Predictions of a model fitted to DFT for known or invented materials:

Q: What does ML-r2SCAN with hybrid band edges give for amorphous CaTiO3 on 4H-SiC (remark: a learned potential made the glass; this method failed a lab check)?
A: The electron barrier is -0.2 eV.

Task: estimate the ML-r2SCAN with hybrid band edges result for the interface between a-Ga0.8Si0.2O1.6 and ML WSe2 (remark: a learned potential made the glass; this method failed a lab check).
Answer: electron barrier -0.3 eV

Task: estimate the ML-r2SCAN with hybrid band edges result for the interface between a-Ba0.7Si0.3O1.3 and Ga2AsSb (remark: a learned potential made the glass; this method failed a lab check).
Answer: electron barrier 2.3 eV

Task: estimate the ML-r2SCAN with hybrid band edges result for the interface between a-Ti0.9Lu0.1O1.95 and ML MoTe2 (remark: a learned potential made the glass; this method failed a lab check).
Answer: electron barrier 0.0 eV

Task: estimate the ML-r2SCAN with hybrid band edges result for the interface between a-SiO0.8P0.8 and 4H-SiC (remark: a learned potential made the glass; this method failed a lab check).
Answer: electron barrier 1.2 eV

Q: What does ML-r2SCAN with hybrid band edges give for the interface between a-Hf0.9Al0.1O1.95 and GaSb (remark: a learned potential made the glass; this method failed a lab check)?
A: The electron barrier is 2.4 eV.

Q: What does ML-r2SCAN with hybrid band edges give for amorphous Nb0.9Al0.1O2.4 on GaN (remark: a learned potential made the glass; this method failed a lab check)?
A: The electron barrier is 0.8 eV.

Task: estimate the ML-r2SCAN with hybrid band edges result for amorphous Lu0.8Si0.2O1.6 on InGaSb2 (remark: a learned potential made the glass; this method failed a lab check).
Answer: electron barrier 3.1 eV

Task: estimate the ML-r2SCAN with hybrid band edges result for amorphous Si0.9Nb0.1O2.05 on monolayer MoS2 (remark: a learned potential made the glass; this method failed a lab check).
Answer: electron barrier 2.3 eV

Q: What does ML-r2SCAN with hybrid band edges give for the interface between a-Y0.7Hf0.3ON0.43 and GaN (remark: a learned potential made the glass; this method failed a lab check)?
A: The electron barrier is 1.1 eV.

Q: What does ML-r2SCAN with hybrid band edges give for amorphous Nb0.5Y0.5O1.71N0.19 on AlGaAs2 (remark: a learned potential made the glass; this method failed a lab check)?
A: The electron barrier is 0.2 eV.

Q: What does ML-r2SCAN with hybrid band edges give for the interface between a-Sr0.6Ti0.4O1.4 and SiGe (remark: a learned potential made the glass; this method failed a lab check)?
A: The electron barrier is 1.8 eV.

Q: What does ML-r2SCAN with hybrid band edges give for amorphous AlInO3 on SiGe (remark: a learned potential made the glass; this method failed a lab check)?
A: The electron barrier is -0.2 eV.

Q: What does ML-r2SCAN with hybrid band edges give for the interface between a-Ge0.8Ti0.2O2 and Si (remark: a learned potential made the glass; this method failed a lab check)?
A: The electron barrier is 1.0 eV.

Task: estimate the ML-r2SCAN with hybrid band edges result for amorphous Hf2Tm2O7 on 4H-SiC (remark: a learned potential made the glass; this method failed a lab check; 4f levels left out).
Answer: electron barrier 0.5 eV

Task: estimate the ML-r2SCAN with hybrid band edges result for the interface between a-Al0.7Tl0.3O1.5 and GaN (remark: a learned potential made the glass; this method failed a lab check).
Answer: electron barrier 1.2 eV